compound & space group & system & method & result \\
\hline
ordered Ba4.5Sr4.5As4Se15 & P-1, triclinic & - & ML-r2SCAN+rVV10 shifted to the HSE06 gap & 589 nm absorption coefficient due to k-conserving transitions 0 per μm \\
LaAgTeS & Cmm2, orthorhombic & at T = 300 K & ML-r2SCAN meta-GGA & median lifetime of heat-carrying phonons 10 ps \\